Surrogate-model predictions

Formula	Space group	System	Functional	Result
α-quartz SiO2	P3221	one Te atom in place of a host O atom and Zr at a site normally held by Si on neighbouring sites	ML-HSE06	binding energy (positive if they attract) (Te_O(0) + Zr_Si(0) → Te_O–Zr_Si(0)) 0.49 eV
monoclinic ZrO2	P21/c	S substituting for O with Ge on the Zr sublattice as its nearest neighbour	ML-predicted HSE06	defect-pair binding energy for Ge_Zr(-2) + S_O(0) → Ge_Zr–S_O(-2) 0.67 eV
4H-SiC	-	C at an interstitial site in the first coordination shell of Ti at a site normally held by Si	ML-estimated HSE06	binding energy at E_F = mid-gap 1.17 eV
monoclinic HfO2	-	1NN complex of Lu on the Hf sublattice with the Li_Hf substitutional defect	ML-estimated HSE06	binding energy of the pair in charge state -2 0.22 eV